Sr<sub>4</sub>MgGe<sub>2</sub>N<sub>6</sub> (Fddd) by ML-r2SCAN shifted to the HSE06 gap => estimated onset above band gap 0.408 eV
CaGd<sub>2</sub>Si<sub>3</sub>O<sub>10</sub> (P2<sub>1</sub>/m) by ML-r2SCAN shifted to the HSE06 gap => estimated onset above band gap 0.105 eV
NiBiMoPbO<sub>6</sub> (P-1) by ML-r2SCAN+U shifted to the HSE06 gap => estimated onset above band gap 0.218 eV
Cs<sub>3</sub>BiV<sub>2</sub>O<sub>8</sub> (cesium bismuth vanadium oxide) (P-3m1) by ML-r2SCAN shifted to the HSE06 gap => estimated onset above band gap 0.060 eV
TlNbO<sub>2</sub>F<sub>2</sub> (Cc) by ML-r2SCAN shifted to the HSE06 gap => estimated onset above band gap 0.246 eV
K<sub>2</sub>SnS<sub>2</sub> (potassium tin sulfide) (P2<sub>1</sub>/c) by ML-r2SCAN+rVV10 shifted to the HSE06 gap => estimated onset above band gap 0.126 eV
Pb(SO<sub>4</sub>)<sub>2</sub> (P-3m1) by ML-r2SCAN+rVV10 shifted to the HSE06 gap => estimated onset above band gap 0.301 eV
MnCo2P3O10 (P21/m) by ML-r2SCAN+U shifted to the HSE06 gap => estimated onset above band gap 0.191 eV
CsRbP<sub>2</sub>S<sub>6</sub> (Pmmn) by ML-r2SCAN+rVV10 shifted to the HSE06 gap => estimated onset above band gap 0.238 eV
SrIrF<sub>6</sub> (strontium iridium fluoride) (R-3) by ML-r2SCAN shifted to the HSE06 gap => estimated onset above band gap 0.088 eV
Ag<sub>2</sub>CdHfSeS<sub>3</sub> (Cm) by ML-r2SCAN shifted to the HSE06 gap => estimated onset above band gap 0.233 eV
C<sub>7</sub>H<sub>9</sub>I<sub>4</sub>Hg<sub>2</sub>NO (P-1) by ML-r2SCAN+rVV10 shifted to the HSE06 gap => estimated onset above band gap 0.113 eV
Y<sub>3</sub>AgSiS<sub>7</sub> (P6<sub>3</sub>) by ML-r2SCAN shifted to the HSE06 gap => estimated onset above band gap 0.490 eV
LaMgAl<sub>2</sub>Sb<sub>5</sub>O<sub>16</sub> (P-1) by ML-r2SCAN shifted to the HSE06 gap => estimated onset above band gap 0.223 eV
CaGa2S4 (P-42m) by ML-r2SCAN+rVV10 shifted to the HSE06 gap => estimated onset above band gap 0.202 eV
NaUI4 (C2/m) by ML-r2SCAN+rVV10 shifted to the HSE06 gap => estimated onset above band gap 0.051 eV
KCuGaF<sub>6</sub> (potassium copper gallium fluoride) (Pmmn) by ML-r2SCAN shifted to the HSE06 gap => estimated onset above band gap 0.057 eV
HTaWO6 (Ima2) by ML-r2SCAN shifted to the HSE06 gap => estimated onset above band gap 0.361 eV
KAt (Fm-3m) by ML-r2SCAN shifted to the HSE06 gap + SOC => estimated onset above band gap 0.000 eV
NaGaPH (P63mc) by ML-r2SCAN shifted to the HSE06 gap => estimated onset above band gap 0.345 eV
Rb(H<sub>2</sub>)(SH) (Pmc2<sub>1</sub>) by ML-r2SCAN+rVV10 shifted to the HSE06 gap => estimated onset above band gap 0.135 eV
C<sub>10</sub>H<sub>8</sub>CaCl<sub>4</sub>N<sub>2</sub> (Cc) by ML-r2SCAN+rVV10 shifted to the HSE06 gap => estimated onset above band gap 0.052 eV
Ga<sub>8</sub>SbAs<sub>7</sub> (Pmm2) by ML-r2SCAN shifted to the HSE06 gap => estimated onset above band gap 0.121 eV
Ba<sub>2</sub>Tc<sub>2</sub>SnGeCl<sub>2</sub>O<sub>12</sub> (C2/m) by ML-r2SCAN+rVV10 shifted to the HSE06 gap => estimated onset above band gap 0.080 eV
AgVF<sub>6</sub> (silver vanadium fluoride) (C2/m) by ML-r2SCAN shifted to the HSE06 gap => estimated onset above band gap 0.058 eV
Pr<sub>2</sub>Sc<sub>2</sub>Si<sub>2</sub>SnS<sub>12</sub> (P1) by ML-r2SCAN shifted to the HSE06 gap + SOC (remark: 4f levels left out) => estimated onset above band gap 0.143 eV
Li<sub>2</sub>Y<sub>3</sub>AgSe<sub>6</sub> (lithium yttrium silver selenide) (Im-3m) by ML-r2SCAN+rVV10 shifted to the HSE06 gap => estimated onset above band gap 0.749 eV
Y12SnGe4S28 (P1) by ML-r2SCAN shifted to the HSE06 gap => estimated onset above band gap 0.134 eV
CeThN<sub>3</sub>H (P3m1) by ML-r2SCAN shifted to the HSE06 gap => estimated onset above band gap 0.240 eV
C<sub>6</sub>H<sub>4</sub>N<sub>2</sub>O<sub>3</sub> (Cc) by ML-r2SCAN+rVV10 shifted to the HSE06 gap => estimated onset above band gap 0.054 eV
C<sub>11</sub>H<sub>12</sub>N<sub>2</sub>O (Pnn2) by ML-r2SCAN+rVV10 shifted to the HSE06 gap => estimated onset above band gap 0.074 eV
K<sub>6</sub>BaU<sub>3</sub>Pa<sub>3</sub>S<sub>19</sub> (Fm-3m) by ML-r2SCAN+rVV10 shifted to the HSE06 gap => estimated onset above band gap 0.055 eV